Estimated by a model fitted to DFT

Calculations on Nb₂GaC(0001) with a Nb₃Si₂(110) overlayer with ML-estimated r2SCAN+rVV10 yield a work of separation of 4.59 J/m².
Calculations on In₂Ge₂O₇(010) with a TiSi₂(010) [Cmcm] overlayer with ML-estimated r2SCAN+rVV10 (remark: this method failed a lab check: work of separation) yield a work of separation of 2.51 J/m².
Calculations on RbAlF₄(100) with a Sn(110) overlayer with ML-estimated r2SCAN+rVV10 (remark: this method failed a lab check: work of separation) yield a work of separation of 0.23 J/m².
Calculations on Im-3m Mo(111) on C2/m Gd3BiO3(20-1) with ML-estimated r2SCAN+rVV10 (remark: this method failed a lab check: work of separation) yield a work of separation of 2.93 J/m².
Calculations on Bi(0001) on KBr(001) (rock salt structure) with ML-estimated r2SCAN+rVV10 (remark: this method failed a lab check: a work of adhesion's change between two substrates) yield a work of separation of 0.24 J/m².
Calculations on ScNi₂(100) with a Ta(110) overlayer with ML-estimated r2SCAN+rVV10 yield a work of separation of 4.27 J/m².
With ML-estimated r2SCAN+rVV10, we obtain for SrZn₂P₂(0001) with a Ge₄As₂Te₇(0001) overlayer a work of separation of 0.54 J/m².
Calculations on PrCd(111) with a LaPt₂(111) overlayer with ML-estimated r2SCAN+rVV10 yield a work of separation of 3.02 J/m².
Calculations on Ni₃Si(110) with a Pd₃Sn(111) overlayer with ML-estimated r2SCAN+rVV10 yield a work of separation of 3.66 J/m².
Calculations on Al(001)/matlockite-type BiOCl(001) with ML-estimated r2SCAN+rVV10 (remark: this method failed a lab check: a work of adhesion's change between two substrates) yield a work of separation of 0.28 J/m².
Calculations on Cu3Au(111) on PdSi(011) (MnP structure) with ML-estimated r2SCAN+rVV10 (remark: this method has passed no lab check, and failed one on pairs that react) yield a work of separation of 2.66 J/m².
With ML-estimated r2SCAN+rVV10, we obtain for Ba₃In₂O₆(001) with a Pd₃S(111) overlayer (remark: this method failed a lab check: work of separation) a work of separation of 1.24 J/m².